Properties predicted by machine learning for materials that may not exist (not simulated directly).

CaZnSe₂ (P4̄m2), 300 K by ML-r2SCAN+rVV10 -> median speed (heat carriers) 2.0 km/s
SrBaAg₂P₂ (P3̄m1), 300 K by ML-DFT (r2SCAN) -> median speed (heat carriers) 2.1 km/s
CsBaVSe₄ (Pnma), 300 K by ML-r2SCAN+rVV10 -> median speed (heat carriers) 1.3 km/s
PbAs2O4 (P21/c), at 300 K by ML-DFT (r2SCAN) -> median speed (heat carriers) 1.4 km/s
KAgTiO3 (Ibca), at 300 K by ML-DFT (r2SCAN) -> median speed (heat carriers) 2.3 km/s
InSiS₃ (C2/m), 300 K by ML-r2SCAN+rVV10 -> median speed (heat carriers) 2.4 km/s
double perovskite tricalcium tungstate, 300 K by ML-DFT (r2SCAN) -> median speed (heat carriers) 3.2 km/s
YAgF₄ (Cmmm), 300 K by ML-DFT (r2SCAN) -> median speed (heat carriers) 2.4 km/s
Ni2RuSbO6 (P21/c), at 300 K by ML-DFT (r2SCAN) -> median speed (heat carriers) 3.4 km/s
BaTi₄(AsO₄)₆ (R3̄), 300 K by ML-DFT (r2SCAN) -> median speed (heat carriers) 2.1 km/s
Rb₂MgRhH₆ (P3̄m1), 300 K by ML-DFT (r2SCAN) -> median speed (heat carriers) 2.5 km/s
CsAlCuTe₂ (P1̄), 300 K by ML-r2SCAN+rVV10 -> median speed (heat carriers) 1.4 km/s
Sr2ZnTeO6 (Fm-3m), at 300 K by ML-r2SCAN+U -> median speed (heat carriers) 2.8 km/s
MoSe₁₂ (Im3̄), 300 K by ML-DFT (r2SCAN) -> median speed (heat carriers) 1.5 km/s
CdAl2TeSe3 (P1), at 300 K by ML-r2SCAN+rVV10 -> median speed (heat carriers) 2.0 km/s
Tl₂V₂PbS₁₂ (P2₁2₁2), 300 K by ML-r2SCAN+rVV10 -> median speed (heat carriers) 1.22 km/s